We used a machine-learned model to estimate what the named method would give for every value below; these are not calculations or measurements. Some random noise has been added.

Estimated relaxed separation energy per unit area for Pd(001) on HfO2(210) (polar orthorhombic hafnia structure) with 1.4e15 atoms/cm² of H where the two meet (remark: this method failed a lab check: a work of adhesion's change between two substrates) (estimated r2SCAN+rVV10): 0.9 J/m².
Turning to the Mg-on-Al substitution in the first coordination shell of Ni on the Al sublattice in Al2O3 (C2/m), the estimated HSE06 binding energy (neutral pair relative to its separate neutral parts, positive if bound) amounts to 1.1 eV.
We consider the defect in silicon made by adding Sc at an interstitial site to the vacancy-centred Se3V cluster, for which the estimated HSE06 interstitial detachment energy (cost of moving the added interstitial far from the cluster, all species neutral) is 2.2 eV.
As for the nearest-neighbour pair of S on the P sublattice and one Mn atom in an interstitial position in zinc-blende InP, the pair binding energy (neutral charge states, negative if unbound) with estimated HSE06 comes out at 0.5 eV.
For a vacancy decorated with one As and three Zn on adjacent substitutional sites in silicon, the total binding energy (energy released on assembling the neutral cluster from isolated neutral defects) expected from estimated HSE06 is about 7.5 eV.
If you need the segregation energy (energy change on moving the dopant from inside the semiconductor to its most stable interface site) for the Ga-on-Si substitution sitting between the ZrW2 (relaxed from COD 1540828) film and the Si(001) surface (remark: an idealized interface), estimated r2SCAN gives -0.98 eV.
For the work of separation (relaxed, with the impurity staying on whichever surface gives the lower energy) of an interface holding 2.0 S atoms per square nanometre between Tl(0001) and rutile-type MgF2(101) (remark: this method failed a lab check: a work of adhesion's change between two substrates), estimated r2SCAN+rVV10 yields 0.36 J/m².
Estimated defect-pair binding energy (all species neutral, positive for attraction) for the defect formed when the V_Si defect captures one Fe atom in an interstitial position in SiC (F-43m) (estimated HSE06): 7.81 eV.
